Estimates from a network trained on simulations for possibly hypothetical materials (not first-principles results)

- monolayer WSi2N4 contacted by niobium carbide (100): ML-r2SCAN+rVV10 unrelaxed work of separation 0.43 J/m²
- monolayer α-In2Se3 (octahedral indium down) contacted by niobium carbide (100): ML-r2SCAN+rVV10 unrelaxed work of separation 0.87 J/m²